Surrogate-model predictions

monoclinic HfO2, interstitial Li as a nearest neighbour of the W-on-Hf substitution
functional: ML-HSE06
pair binding energy for a Fermi level at mid-gap: -0.05 eV